Estimated by a model fitted to DFT

A-type La2O3, Mn_La substitution beside substitutional Ge on the La sublattice by ML-estimated HSE06 (remark: shallow levels aren't counted) → transition level above valence band (+3/+2) 0.7 eV
4H-SiC, interstitial Co next to interstitial K by ML-predicted HSE06 (remark: shallow levels aren't counted) → E(+1/0) − E_VBM 2.53 eV
α-quartz GeO2 (space group P3121), B substituting for Ge next to Si replacing a Ge atom by ML-estimated HSE06 (remark: shallow levels aren't counted) → ε(0/-1) − E_V 1.8 eV
anatase TiO2 (space group I41/amd), Sr_Ti-W_Ti complex by ML-estimated HSE06 (remark: shallow levels aren't counted) → ε(0/-1) above the valence band maximum 3.43 eV
ferroelectric orthorhombic HfO2, F in place of one O atom paired with a P_O substitution by ML-estimated HSE06 (remark: shallow levels aren't counted) → position of the +2/0 level above the VBM 2.46 eV
C-type Sc2O3, nearest-neighbor pair of a vacancy on the O site and S in place of one O atom by ML-estimated HSE06 (remark: shallow levels aren't counted) → ε(-1/-2) referenced to the valence band edge 5.64 eV
β-Ga2O3, gallium vacancy next to a Cu_i interstitial by surrogate HSE06 (remark: shallow levels aren't counted) → transition level for -1/-2 relative to the VBM 3 eV
rock-salt MgO, P at a site normally held by Mg and substitutional Sc on the Mg site on neighbouring sites by surrogate HSE06 (remark: shallow levels aren't counted) → transition level above valence band (+4/+2) 2.47 eV
wurtzite AlN, nearest-neighbor pair of Se substituting for N and substitutional Hf on the Al sublattice by surrogate HSE06 (remark: shallow levels aren't counted) → position of the 0/-1 level above the VBM 5.42 eV
ZB GaAs, first-neighbour pair formed by Ta at a site normally held by Ga and Br substituting for As by ML-HSE06 (remark: shallow levels aren't counted) → +2/0 level, VBM-referenced 1 eV
α-Al2O3, nearest-neighbor pair of K in place of one Al atom and an In_Al substitution by ML-estimated HSE06 (remark: shallow levels aren't counted) → energy of the +2/+1 transition above the valence band top 0.4 eV
Hf0.5Zr0.5O2 in hafnia's polar orthorhombic form, with Hf and Zr in alternate (001) planes, nearest-neighbour configuration of Al at a site normally held by Zr and Be at a site normally held by Hf by estimated HSE06 (remark: shallow levels aren't counted) → -1/-3 level relative to the VBM 1.74 eV
β-Si3N4 (space group P63/m), C_N-Na_i complex by ML-predicted HSE06 (remark: shallow levels aren't counted) → position of the +1/0 level above the VBM 1.2 eV
zinc-blende SiGe, P on Si's site next to interstitial N, an ordered alloy by ML-predicted HSE06 (remark: shallow levels aren't counted) → transition level for +1/0 relative to the VBM 0.09 eV
monoclinic ZrO2 (space group P21/c), complex of an extra H atom between lattice sites and a single Ni interstitial at nearest-neighbour separation by surrogate HSE06 (remark: shallow levels aren't counted) → ε(+3/+2) − E_V 2.08 eV
2H-MoS2 (space group P63/mmc), Ga on S's site next to Ni on Mo's site by ML-estimated HSE06 (remark: shallow levels aren't counted) → -1/-2 level, VBM-referenced 1 eV